Values estimated by a neural network for real and hypothetical materials (not calculations).

When the interface of Hg0.5Zn0.5S with InP, (001) orientation, at the in-plane lattice constant of InP is calculated with ML-HSE06 + SOC (remark: this method failed a lab check), the conduction band offset E_c(InP) − E_c(Hg0.5Zn0.5S) is 0.43 eV. When a film of TaN(11-20) [P-6m2] on CuScO2(10-10) [P63/mmc] is calculated with ML-r2SCAN+rVV10 with HSE06 band edges (remark: this method failed a lab check), the φ_Bn is 1.65 eV. When the (0001) surface of FeCrO3 (space group R-3) is calculated with ML-r2SCAN, the ionization energy is 4.45 eV. When interstitial H in MgRuO3 (space group I4/m) is calculated with ML-HSE06 (remark: further charges may be stable), the (+1/0) charge transition level above the VBM is 1.50 eV. We ran ML-r2SCAN+rVV10 with HSE06 band edges on LaScO3(100) [Pnma] with a GeSe(001) [Pnma] overlayer and found that its valence band offset E_v(GeSe) − E_v(LaScO3) is 2.85 eV. When Zr5Sn3Se (space group P63/mcm, No. 193) is calculated with ML-r2SCAN, the predicted E_g is 0.00 eV. We ran ML-r2SCAN+rVV10 on the neutral Se vacancy in Ag2ZnSiSe4 (space group I-42m, No. 121) (Se-rich) and found that its energy of formation is 2.07 eV. We ran ML-r2SCAN on MgTi2Pd9 (space group P4/mmm, No. 123) and found that its compression modulus is 176 GPa. When the interface of BaHf0.75Ti0.25O3 with CaZrO3, (001) orientation, at the in-plane lattice constant of LaGa0.25Sc0.75O3 is calculated with an ML model of a dielectric-dependent hybrid + SOC (remark: this method failed a lab check), the valence band offset E_v(BaHf0.75Ti0.25O3) − E_v(CaZrO3) is 0.22 eV. When MnRu6Al5 (space group Cmmm, No. 65) is calculated with ML-r2SCAN, the predicted E_g is 0.00 eV. We ran ML-r2SCAN on W23.9Al4.9O55.5N15.7 glass (remark: a learned potential made the glass) and found that its static relative permittivity is 12.4. We ran ML-r2SCAN on Sr3Ag9Zn2 (space group Immm, No. 71) and found that its enthalpy of formation is -0.19 eV per atom.